Estimates, from a fitted model

For each compound: ML-estimated thermal conductivity [W/(cm K)]; ML-estimated Debye temperature Θ_D [kelvins]; ML-estimated average volume per atom [Å³]; ML-estimated bulk modulus B [GPa]; ML-estimated highest zone-center phonon frequency [cm-1]
Nd2FeB2HO8: 0.0303 475 10.84 140 1905
potassium strontium fluoride KSrF3: 0.0316 336 18.83 44 340
ordered Li6MgI0.5Br9.5: 0.0066 201 24.3 21 290
zirconium titanium sulfide Zr0.87Ti0.13S3: 0.0375 302 20.4 45 545
Sr2Hg3As2S2O16: 0.0117 276 13.86 65 1150
K3Ag4Ge2H3S9: 0.00455 206 21.9 25 1186
Dy3NO7: 0.0152 398 12.57 140 1201
Zn0.96Hg0.04Se: 0.055 265 22.9 63 222
Si0.95Ge0.05O2: 0.0472 568 12.86 44 1185
ScCoSb: 0.0463 343 18.05 110 268
scandium silver selenide ScAgSe2: 0.0108 216 22.1 61 246
Li1.884Ge1.885La0.2O4.799: 0.0323 485 11.74 78 898
Ta3Bi2S6: 0.0386 181 21.8 77 408
In2S5: 0.0137 219 23.5 27 425
potassium titanium thallium fluoride KTiTl2F7: 0.0071 193 17.41 31 630
GeO4Ti: 0.0497 675 10.06 220 859
H7WC9Cl2 (P-1): 0.0283 225 12.01 11 3345
strontium fluoride SrF5: 0.0135 237 15.18 26 709
MgSiN1.6As0.4Yb0.02O0.03: 0.099 648 12.66 140 903
NaSnSb (P63mc): 0.0164 194 31.4 26 188
CrTe3As (R-3): 0.0143 193 26.8 34 259
copper vanadium oxide CuVO2 (R-3m): 0.052 447 10.89 160 716
intermetallic LiCdIn: 0.441 219 20.5 41 256
ruthenium palladium phosphide Ru0.4Pd0.6P: 0.090 353 14.43 170 450